Machine-learning estimates, not calculations

Crystal & Case & Theory & Result \\
\hline
rhombohedral AlLaO3 & Co_i–I_O & estimated HSE06 & pairing energy (> 0 is attractive) for neutral pair from neutral constituents 0.84 eV \\
4H-SiC & F_Si–Cl_C & ML-predicted HSE06 & pairing energy (> 0 is attractive) for Cl_C^{+1} + F_Si^{0} -> (Cl_C–F_Si)^{+1} 4.91 eV \\
monoclinic HfO2 & N_O–Lu_Hf & ML-predicted HSE06 & pairing energy (> 0 is attractive) for Lu_Hf^{-1} + N_O^{-1} -> (Lu_Hf–N_O)^{-2} -0.42 eV \\
diamond (C) & Ni_i–P_C & ML-predicted HSE06 & pairing energy (> 0 is attractive) for n-type limit, EF = Ec 2.24 eV \\